Q: What does ML-r²SCAN+U+rVV10 and HSE06 give for PaNbSnO7 [Cc]?
A: The reflectance below the gap is 0.129.

Q: What does ML-HSE06 give for monoclinic Na₂CeP₂S₈ [C2]?
A: The reflectance below the gap is 0.133.

Q: What does ML-HSE06 give for CoGaO3 [R-3]?
A: The reflectance below the gap is 0.148.

Task: estimate the ML-HSE06 result for triclinic Sr₃P₄O₁₃ [P1̄].
Answer: reflectance below the gap 0.0533

Task: estimate the ML-r²SCAN result for monoclinic NiCoInTiZrSb [C2/m].
Answer: reflectance below the gap 0.421

Task: estimate the ML-r²SCAN and r²SCAN+rVV10 result for rhombohedral BiHoSe₃ [R3m].
Answer: reflectance below the gap 0.266

Task: estimate the ML-HSE06 result for rhombohedral NdY₃B₄O₁₂ [R32].
Answer: reflectance below the gap 0.075

Task: estimate the ML-r²SCAN and HSE06 result for hexagonal GaMnLa₃O₇ [P6₃].
Answer: reflectance below the gap 0.114

Task: estimate the ML-HSE06 result for monoclinic LuPO₄ [P2₁/c].
Answer: reflectance below the gap 0.078

Q: What does ML-HSE06 give for orthorhombic InScRa₂S₅ [Cmc2₁]?
A: The reflectance below the gap is 0.153.

Task: estimate the ML-r²SCAN+U result for CoDyO3 [Cc].
Answer: reflectance below the gap 0.193

Q: What does ML-r²SCAN+U+rVV10 and HSE06 give for TlFeF4 [C2/c]?
A: The reflectance below the gap is 0.072.

Task: estimate the ML-r²SCAN and HSE06 result for monoclinic TlCuSO₅K [P2₁/m].
Answer: reflectance below the gap 0.071

Q: What does ML-HSE06 give for orthorhombic HfCuY₂O₆ [Pbcn]?
A: The reflectance below the gap is 0.114.

Task: estimate the ML-HSE06 result for hexagonal Zn₃PrP₃ [P6₃/mmc].
Answer: reflectance below the gap 0.294

Q: What does ML-HSE06 give for Cs2SnAs2S6 [P3121]?
A: The reflectance below the gap is 0.147.